This document contains no calculations or measurements, only machine-learned estimates of what each named method would give. Some random noise has been added.

In the ML-r²SCAN+rVV10 description of Sr (111) deposited over 1.4e15 S atoms per square centimetre on Ta2C (01-11) (remark: this method has passed no lab check, and failed one on pairs that react), the impurity-modified work of separation is 2.30 J/m2.
The ML-HSE06 data give the E_b (neutral pair from neutral constituents, energy released on pairing) for the vacancy–La complex (V_As–La_Ga) in CuAu-I ordered InGaAs2 (P-4m2, alloy with ordered site occupancy) as 1.2 eV.
Method: ML-r²SCAN; property: dopant segregation energy; structure: a single S atom replacing Si at the interface between HfH2 (relaxed from COD 2310961) and Si (111) (remark: an idealized interface); value: about -3.2 eV.
What does ML-r²SCAN give for the relaxed work of separation of the Cd (0001)/baddeleyite-structured HfO2 (001) stack with 3.8e14 atoms/cm² of Cl between the layers (remark: not checked against measurements)? about 0.4 J/m2.
Checked the ML-r²SCAN+rVV10 relaxed separation work for a film of Pt (001) on SrHfO3 (001) with H at 1.08 monolayer coverage at the interface (remark: this method failed a lab check: a work of adhesion's change between two substrates) and got 1.1 J/m2.
